Estimated by a model fitted to DFT

cubic Co3O4(110) on cubic PbTiO3(110) | surrogate r²SCAN+rVV10 | work of separation: 2.5 J/m²
body-centered cubic Na(111) on tetragonal LuPO4(100) | surrogate r²SCAN+rVV10 (remark: this method failed a lab check: work of separation) | work of separation: 0.71 J/m²
hexagonal Ti2GaC(0001) on cubic SrTiO3(100) | surrogate r²SCAN+rVV10 (remark: this method failed a lab check: work of separation) | work of separation: 3.28 J/m²
Pm-3n V3Sb(100) on P-3m1 NiTe2(0001) | surrogate r²SCAN+rVV10 | work of separation: 2.22 J/m²
trigonal TiSe2(0001) on hexagonal CuS(0001) | surrogate r²SCAN+rVV10 | work of separation: 0.73 J/m²
tetragonal Ta3B2(111) on monoclinic Y2Si2O7(010) | surrogate r²SCAN+rVV10 (remark: this method failed a lab check: work of separation) | work of separation: 1.59 J/m²
hexagonal Sr(10-11) on olivine-type BeAl2O4(100) | surrogate r²SCAN+rVV10 (remark: this method failed a lab check: work of separation) | work of separation: 2.06 J/m²
I4/mmm In(110) on Pm-3m ScPt3(111) | surrogate r²SCAN+rVV10 | work of separation: 2.66 J/m²